Calculated results with some random noise added

At the approximate HSE06 level, a magnesium–silicon defect pair (Mg_{B}–Si_{B}) in c-boron nitride shows a trap level Et − Ev (+1/0) of 0.96 eV.

At the approximate HSE06 level, F on O's site next to Sc on Ti's site in tetragonal SrTiO3 in I4/mcm (remark: sensitive to the host's soft mode; the perfect host can distort, which the reference lacks) shows a binding energy of the complex for Fermi level at the host's own trapped hole's level (isolated defects minus complex) of -0.52 eV.

According to approximate HSE06, Sc on Hf's site next to W on Hf's site in HfZrO4 in Pc (an ordered alloy) has a trap level Et − Ev (0/−1) of 4.28 eV.

According to approximate HSE06, a vacancy–hydrogen defect pair (Vac_{Al}–H_{i}) in α-aluminium oxide (remark: the host may rearrange around v_Al–H_i(+1); v_Al can rearrange into a lower defect) has a binding energy of the complex for (Vac_{Al}-H_{i})^{•} from Vac_{Al}^{×} + H_{i}^{•} (isolated defects minus complex) of 1.91 eV.

According to approximate HSE06, La on Zr's site next to Nb on Zr's site in monoclinic ZrO2 in P21/c has a trap depth Ec − Et (0/−1) of 0.85 eV.

According to approximate HSE06, an oxygen–vacancy defect pair (O_{C}–Vac_{C}) in cubic diamond (carbon) has a binding energy of the complex for (O_{C}-Vac_{C})^{×} from O_{C}^{×} + Vac_{C}^{×} (isolated defects minus complex) of 4.84 eV.

According to approximate HSE06, a strontium–tantalum defect pair (Sr_{Hf}–Ta_{Hf}) in polar orthorhombic hafnium dioxide in Pca21 (remark: Sr_Hf–Ta_Hf(-7) may not be converged; some electrons of Sr_Hf–Ta_Hf(-7) may be the host's own; some electrons of Ta_Hf(-5) may be the host's own; Ta_Hf(-5) may not be converged) has a binding energy of the complex for (Sr_{Hf}-Ta_{Hf})′′′′′′′ from Sr_{Hf}′′ + Ta_{Hf}′′′′′ (isolated defects minus complex) of -0.89 eV.

At the approximate HSE06 level, Mg on Ga's site next to S on O's site in beta-Ga2O3 in C2/m (remark: Mg_Ga–S_O(+5) has rearranged away from the named sites; Mg_Ga–S_O(+5) may not be converged) shows a trap level Et − Ev (+5/+3) of 1.14 eV.